Machine-learning estimates, not calculations

Formula  Symmetry  Case  Theory  Result
Rh  Fm-3m  Hf_Rh + V_Rh complex, fcc  estimated r2SCAN  migration barrier 1.94 eV
Si  Fd-3m  Sn migration by the interstitial mechanism, diamond-cubic, charge +1  ML-r2SCAN  rate-limiting migration barrier 1.04 eV